These calculated values have been blurred a little, so none is exact

[approximate HSE06] tungstenite (WS2) [P63/mmc], N_S-H_i pair: binding energy (attraction positive) for N_S(-1) + H_i(+1) → N_S–H_i(0) = 2.86 eV
[approximate HSE06] monoclinic HfO2 [P21/c], empty O lattice site directly beside Si substituting for Hf: reaction energy gain for Si_Hf(0) + v_O(+2) → Si_Hf–v_O(+2) = 0.98 eV
[approximate HSE06] wurtzite GaN, nearest-neighbour configuration of a single Be interstitial and Sc substituting for Ga: binding energy when E_F lies at the valence band's top = 0.52 eV
[approximate HSE06] low quartz (SiO2), substitutional Hf on the Si site next to a single Ga atom replacing Si (remark: Ga_Si–Hf_Si(0) has rearranged away from the named sites): neutral complex dissociation energy = 0.46 eV
[approximate HSE06] crystalline InGaZnO4, with Ga and Zn ordered in rows, nearest-neighbour configuration of the V_Zn defect and W substituting for In (remark: W_In(+3) may not be converged): Fermi-level-dependent binding energy at mid-gap = 2.53 eV
[approximate HSE06] HfZrO4 [Pc], Mg on Hf's site next to Sr on Hf's site, an ordered alloy (remark: the host may rearrange around Mg_Hf–Sr_Hf(+2); the host may rearrange around Mg_Hf(+1); a lower state of Mg_Hf(+1) may be missing; the host may rearrange around Sr_Hf(+2)): binding energy (Fermi level at the host's own trapped hole's level) = 0.91 eV
[approximate HSE06] zinc-blende CdTe [F-43m], 1NN complex of the As_Te substitutional defect with Ga on the Cd sublattice: binding energy (positive if they attract) (Fermi level at mid-gap) = 0.71 eV
[approximate HSE06] diamond cubic Si [Fd-3m], interstitial Ni and P on the Si sublattice on neighbouring sites: neutral binding energy = 0.03 eV
[approximate HSE06] α-Al2O3, nearest-neighbour pair of the O_i defect and a single C atom replacing Al: fixed-charge binding energy for C_Al(+1) + O_i(0) → C_Al–O_i(+1) = 0.84 eV
[approximate HSE06] β-Ga2O3, nearest-neighbor pair of a Sn_Ga substitution and substitutional Be on the Ga sublattice: binding energy (positive if they attract) (between neutral defects) = 3.41 eV
[approximate HSE06] zinc-blende GaAs, Ga atom occupying an As site next to Zn replacing a Ga atom: pair binding energy at total charge -1 = 0.58 eV
[approximate HSE06] rhombohedral LaAlO3, Hf_Al-Hf_Al complex (remark: the host may rearrange around Hf_Al–Hf_Al(0)): binding energy (positive if they attract) (Hf_Al(+1) + Hf_Al(+1) + 2 e⁻ → Hf_Al–Hf_Al(0)) = 0.32 eV
[approximate HSE06] monoclinic ZrO2, N at a site normally held by O immediately neighbouring Hf occupying one Zr site: binding energy (positive if they attract) (Hf_Zr(0) + N_O(+2) → Hf_Zr–N_O(+2)) = 0.14 eV
[approximate HSE06] 3C-SiC [F-43m], complex of Al at a site normally held by Si and N occupying one C site at nearest-neighbour separation: energy released by the reaction Al_Si(-1) + N_C(+1) → Al_Si–N_C(0) = 1.26 eV
[approximate HSE06] HfSiO4 [I41/amd], Al_Si-N_O pair (remark: Al_Si–N_O(+4) has rearranged away from the named sites; N_O(+5) may not be converged; the host may rearrange around N_O(+5)): stabilization energy of the pair in Al_Si(-1) + N_O(+5) → Al_Si–N_O(+4) = 4.61 eV
[approximate HSE06] zinc-blende BAs, vacant As site beside Si on the As site (remark: Si_As–v_As(0) can rearrange into a lower defect; v_As(+1) can rearrange into a lower defect): energy lowering upon pairing, Si_As(-1) + v_As(+1) → Si_As–v_As(0) = 0.08 eV
[approximate HSE06] diamond (C), Ge_C-Mg_C complex: energy released by the reaction Ge_C(0) + Mg_C(-1) → Ge_C–Mg_C(-1) = 0.46 eV
[approximate HSE06] β-Si3N4, C at a N site paired with Si substituting for N (remark: the host may rearrange around C_N–Si_N(+4); C_N–Si_N(+4) may not be converged): binding energy (positive if they attract) (C_N(+1) + Si_N(+2) + h⁺ → C_N–Si_N(+4)) = 1.04 eV
[approximate HSE06] bixbyite In2O3, F_O-Mg_In complex: reaction energy gain for F_O(+1) + Mg_In(-1) → F_O–Mg_In(0) = 0.67 eV
[approximate HSE06] wurtzite AlN [P63mc], gallium in place of one aluminum atom next to the aluminum vacancy (remark: Ga_Al–v_Al can rearrange into a lower defect; v_Al can rearrange into a lower defect): binding energy for all-neutral constituents = 0.19 eV
[approximate HSE06] zinc-blende InP, substitutional O on the P sublattice next to P in place of one In atom: pair binding energy at total charge +3 = 0.22 eV
[approximate HSE06] wurtzite ZnO, Cl_O-N_O pair: binding energy (positive if they attract) (Fermi level at the conduction band's bottom) = 0.56 eV
[approximate HSE06] molybdenite (MoS2) [P63/mmc], Cl on S's site next to Se on S's site: binding energy (positive if they attract) (Fermi level at the valence band's top) = 0.19 eV
[approximate HSE06] bixbyite Sc2O3, H interstitial next to an extra, interstitial H atom: complex binding energy for total charge 0 = 0.73 eV
[approximate HSE06] zinc-blende SiGe, empty Ge lattice site directly beside P substituting for Ge, an ordered alloy (remark: P_Ge–v_Ge(+1) can rearrange into a lower defect; P_Ge–v_Ge can rearrange into a lower defect; v_Ge(0) can rearrange into a lower defect): binding energy of the complex formed via P_Ge(+1) + v_Ge(0) → P_Ge–v_Ge(+1) = 0.23 eV
[approximate HSE06] rock-salt MgO, substitutional B on the Mg site with Al substituting for Mg as its nearest neighbour (remark: Al_Mg–B_Mg can rearrange into a lower defect): fixed-charge binding energy (q = +2) = 0.14 eV